Estimates, from a fitted model

Columns: ML-estimated band gap [eV]; ML-estimated bulk modulus K [GPa]
Ag5AsO4 = 1.75 62
EuCu₂SiTe₄ (space group P3₁21) = 1.33 42.4
Fe₀.₆Co₀.₄TiO₃ = 1.60 167
Pr₂Zr₂S₂O₅ = 3.07 125
Cs₆Pb₃P₄Se₁₆ = 1.94 14.7
K2RbBiCl6 = 3.33 15.0
Tb₀.₆As₀.₄Se = 1.07 66
Rb2AgInF6 (space group Fm-3m) = 4.60 47.1
CsYS₂ = 3.89 46.1
DyAgTe₂ = 1.17 45.0
HgAsSe (space group Pca2₁) = 0.99 29.8
K₃Ta₂S₀.₃As₀.₇Se₁₁ = 1.62 19.1
Rb₂SI₆ = 1.51 13.5
Lu3MgIn3Se4S6 = 2.23 55
GdOP₂Ta = 0.50 124
Sc₁.₉₉Sb₀.₀₁O₃ = 5.77 189
Ni₂MgSi₂O₇ = 4.66 156
Ge₀.₉₈₂₄Te₀.₉₈S₀.₀₂ = 0.66 36.2
ZnAgBSe₃ (space group Cm) = 2.39 66
BeAs₂Si = 1.70 87
TmScO₃ = 5.89 176
K4Pt3Se14 = 1.44 23.1
K₂Si₀.₉Mn₀.₁F₆ = 4.37 22.5
Sr₂CuSi₂S₆O = 3.17 56